# Neural-network predictions for known or invented materials (not calculations)

When RhCuAl2 [P4/mmm] is calculated with ML-r2SCAN, the universal anisotropy index is 1.7. We ran ML-r2SCAN on Ag5As3Ir5La6Zn [P-3m1, #164] and found that its universal anisotropy index is 0.7. We ran ML-r2SCAN on AlMnSr [I-42d, #122] and found that its universal anisotropy index is 0.3. We ran ML-r2SCAN on O5Sc2Zr [P2_1/c, #14] and found that its universal anisotropy index is 0.6.